Values estimated by a neural network for possibly hypothetical materials (not calculations):

Within ML-r²SCAN with hybrid band edges, the interface between amorphous Nb$_{0.6}$Ge$_{0.4}$O$_{1.67}$N$_{0.42}$ and 4H-SiC (remark: a learned potential made the glass; this method failed a lab check) is found to have an electron barrier of -0.18 eV. the interface between amorphous Ga$_{0.6}$Zr$_{0.4}$O$_{1.46}$N$_{0.16}$ and GaN was studied in ML-r²SCAN with hybrid band edges (remark: a learned potential made the glass; this method failed a lab check), where its electron barrier equals 1.07 eV. amorphous Ca2B2O5 on GaN was studied in ML-r²SCAN with hybrid band edges (remark: a learned potential made the glass; this method failed a lab check), where its electron barrier equals 2.64 eV. Within ML-r²SCAN with hybrid band edges, the interface between amorphous Y$_{0.7}$Si$_{0.3}$O$_{0.37}$N$_{0.86}$ and 4H-SiC (remark: a learned potential made the glass; this method failed a lab check) is found to have an electron barrier of 0.16 eV. Within ML-r²SCAN with hybrid band edges, the interface between amorphous Sr$_{0.6}$B$_{0.4}$O$_{0.73}$N$_{0.31}$ and GaN (remark: a learned potential made the glass; this method failed a lab check) is found to have an electron barrier of 1.46 eV. the interface between amorphous Si$_{0.8}$Zn$_{0.2}$O$_{1.8}$ and Si was studied in ML-r²SCAN with hybrid band edges (remark: a learned potential made the glass; this method failed a lab check), where its electron barrier equals 2.09 eV. Within ML-r²SCAN with hybrid band edges, the interface between amorphous Hf$_{0.7}$Sc$_{0.3}$O$_{1.59}$N$_{0.18}$ and GaN (remark: a learned potential made the glass; this method failed a lab check) is found to have an electron barrier of 1.55 eV. Within ML-r²SCAN with hybrid band edges, amorphous BScO3 on monolayer WS2 (remark: a learned potential made the glass; this method failed a lab check) is found to have an electron barrier of 2.35 eV. the interface between amorphous Si$_{0.7}$Lu$_{0.3}$O$_{0.74}$N$_{0.74}$ and ML MoS$_{2}$ was studied in ML-r²SCAN with hybrid band edges (remark: a learned potential made the glass; this method failed a lab check), where its electron barrier equals 2.33 eV. Within ML-r²SCAN with hybrid band edges, the interface between amorphous Ba$_{0.8}$Al$_{0.2}$O$_{1.1}$ and ML WSe$_{2}$ (remark: a learned potential made the glass; this method failed a lab check) is found to have an electron barrier of 2.63 eV. the interface between amorphous Si$_{0.6}$Ca$_{0.4}$O$_{1.6}$ and 4H-SiC was studied in ML-r²SCAN with hybrid band edges (remark: a learned potential made the glass; this method failed a lab check), where its electron barrier equals 1.94 eV. Within ML-r²SCAN with hybrid band edges, the interface between amorphous Ge$_{x}$Hf$_{1-x}$S$_{2}$ (x = 0.7) and GaN (remark: a learned potential made the glass; this method failed a lab check) is found to have an electron barrier of 1.31 eV. Within ML-r²SCAN with hybrid band edges, the interface between amorphous B$_{0.6}$Si$_{0.4}$O$_{1.24}$N$_{0.31}$ and Ga$_{2}$AsSb (remark: a learned potential made the glass; this method failed a lab check) is found to have an electron barrier of 4.18 eV. the interface between amorphous Ti$_{2}$Tm$_{2}$O$_{5}$ and GaN was studied in ML-r²SCAN with hybrid band edges (remark: a learned potential made the glass; this method failed a lab check; 4f levels left out), where its electron barrier equals 1.00 eV. the interface between amorphous Y$_{0.9}$Sn$_{0.1}$O$_{1.13}$N$_{0.28}$ and GaN was studied in ML-r²SCAN with hybrid band edges (remark: a learned potential made the glass; this method failed a lab check), where its electron barrier equals 0.70 eV. amorphous Sr0.9Al0.1O1.05 on GaN was studied in ML-r²SCAN with hybrid band edges (remark: a learned potential made the glass; this method failed a lab check), where its electron barrier equals 1.24 eV.